Estimates, from a fitted model

# ML-estimated formation enthalpy [eV/atom]; ML-estimated thermal conductivity [W/(m K)]
Hf0.86Er0.14O1.943: -3.8 2.44
CuGeF6: -2.4 3.21
Cd2Yb: -0.35 30.4
Sr2GeH4O6: -2.0 1.71
Cu4B6Se3: -0.08 7.7
GaO2: -1.7 13.9
Hf5Ga0.16Sn2.85Zn0.15: -0.54 6.1
Zn3HCl7: -1.3 1.11